Estimates, from a fitted model

Room-temperature ML-estimated hardness of Ni3Ga2: 4.7 GPa